Machine-learning estimates, not calculations

Al2O3, Ge on interstitial sites [+2], θ-phase; ML-predicted HSE06; migration barrier 0.88 eV
GaAs (F-43m), Te atom at an interstitial site with charge +2, zinc-blende; estimated HSE06; migration energy 1.32 eV
GeO2, -3 state of interstitial N atoms, rutile; ML-HSE06; kinetic barrier to long-range diffusion 1.85 eV
AlAs, interstitial Co atoms in the 0 charge state, zinc-blende; ML-r2SCAN; migration barrier 0.44 eV
bixbyite Sc2O3, substitutional S on the O sublattice diffusing with a O vacancy in charge state +2; surrogate r2SCAN; rate-limiting migration barrier 1.98 eV
bixbyite Y2O3, -1 state of interstitial Cl; ML-estimated r2SCAN; migration barrier 1.54 eV
BAs (F-43m), Sb(i) [+1], zinc-blende; ML-r2SCAN; migration barrier 1.62 eV
HfO2 (P21/c), As in interstitial configuration, q = +5, monoclinic; ML-estimated r2SCAN; migration energy 2.86 eV
Ge, Ge-site Hf with an adjacent Ge vacancy in the -2 charge state, diamond-cubic; estimated r2SCAN; long-range migration barrier 1.65 eV
CaF2, interstitial In atom in the +3 charge state, fluorite-type; surrogate r2SCAN; kinetic barrier to long-range diffusion 2.39 eV
MoS2 (P63/mmc), Sc migration by the interstitial mechanism, bulk 2H, charge +3; ML-predicted r2SCAN; long-range migration barrier 1.31 eV
ZrO2, C_O–V_O complex in the -2 charge state, monoclinic; estimated HSE06; long-range migration barrier 3.04 eV
SiC (P63mc), C-site Co with an adjacent C vacancy with charge +1, 4H; ML-r2SCAN; kinetic barrier to long-range diffusion 5.2 eV
La2O3, vacancy-assisted P on O sites (with V_O) in charge state -1, hexagonal; ML-r2SCAN; activation energy for migration 2.56 eV
In2O3 (Ia-3), C migration by the interstitial mechanism, bixbyite, charge 0; ML-estimated HSE06; kinetic barrier to long-range diffusion 2.31 eV
rhombohedral LiTaO3, Ar atom at an interstitial site in charge state 0; ML-r2SCAN; migration energy 0.91 eV
ZnSe, Ga on interstitial sites with charge -1, zinc-blende; ML-HSE06; rate-limiting migration barrier 0.92 eV
rutile TiO2, interstitial H atoms [-1]; ML-r2SCAN; long-range migration barrier 0.72 eV
TiC, As(C) diffusing via V(C), rock-salt; ML-estimated r2SCAN; energy barrier for diffusion (excluding formation) 4.59 eV
BN (P63/mmc), migration of interstitial ruthenium, hexagonal, charge 0; surrogate r2SCAN; energy barrier for diffusion (excluding formation) 0.35 eV
fcc Rh, As_Rh bound to a nearest-neighbour Rh vacancy; estimated r2SCAN; migration barrier 1.41 eV
GaSb, 0 state of diffusing Mo interstitials, zinc-blende; surrogate HSE06; migration barrier 1.08 eV
fluorite-type CoSi2, Zr(Si) diffusing via V(Si); ML-r2SCAN; hopping barrier for long-range diffusion 2.09 eV
zinc-blende InP, +2 state of Pd(i); ML-estimated HSE06; activation energy for migration 1.01 eV
TaN (P-6m2), scandium migration by the vacancy mechanism, WC-type, on Ta's site, paired with a vacancy of Ta; ML-estimated r2SCAN; migration barrier 3.73 eV
zinc telluride, interstitial vanadium diffusion, 1+ charge state; surrogate DFT-r2SCAN; migration barrier 0.92 eV
fcc Ag, Ag-site Sc with an adjacent Ag vacancy; ML-estimated r2SCAN; migration barrier 0.67 eV
zinc-blende GaP, Sb_Ga-V_Ga pair with charge -1; ML-estimated r2SCAN; migration barrier 2.34 eV
InGaZnO4, S in interstitial configuration [-2], ordered crystalline; ML-r2SCAN; long-range migration barrier 1.15 eV
SnO2 (P42/mnm), interstitial nitrogen diffusion, rutile, charge -1; ML-predicted HSE06; activation energy for migration 1.74 eV
LaAlO3, Si on interstitial sites in charge state +2, rhombohedral; ML-r2SCAN; migration energy 1.64 eV
CdTe (F-43m), interstitially diffusing W with charge +1, zinc-blende; ML-predicted r2SCAN; kinetic barrier to long-range diffusion 0.85 eV